ML-r2SCAN predicts that Zr4HfN5 (Immm) has an absorption of a small sphere in water (400 to 700 nm) of 51.8 μm²/μm³.

ML-r2SCAN predicts that orthorhombic InO48SbSn22 (Cmm2, #35) has a Young's modulus of 253 GPa.

ML-r²SCAN+rVV10 predicts that RaLa4As5 (P4mm) (remark: probably metallic, and in good metals electrons carry most of the heat) has a minimum lattice thermal conductivity of 0.452 W/(m K).

ML-r2SCAN predicts that orthorhombic As2Ir12Ta3 (C222, #21) has a permittivity at 633 nm (ε2) of 29.2.

ML-r2SCAN predicts that the (001) facet of tetragonal CeSnY (P4/nmm, #129) has a tensile surface stress averaged over directions of 0.89 N/m.

ML-r2SCAN gives orthorhombic Ba2Ge (Pnma, #62) (300 K) a median lifetime (heat carriers) of 7.8 ps.

ML-r2SCAN gives CsNaPbBr6 (P312) an electron mass (in the ab plane) of 1.33 m_e.

ML-r²SCAN+rVV10 shifted to the HSE06 gap predicts that KTl2Tc3Ag3Cl18 (P3m1) has a predicted onset above band gap of 0.062 eV.